Predictions of a model fitted to DFT for possibly hypothetical materials (not calculations).

Calculations on a-Ge₀.₄₇As₀.₂₈Te₀.₁₆Se₀.₀₉ with ML-DFT-r2SCAN (remark: a learned potential made the glass) yield a static dielectric constant of 23.7. Calculations on a-La₀.₄₈Hf₀.₂₈Ti₀.₂₄O₁.₇₆ with ML-r²SCAN with HSE06's shift (remark: a learned potential made the glass; this method failed a lab check) yield a predicted Tauc gap of 4.64 eV.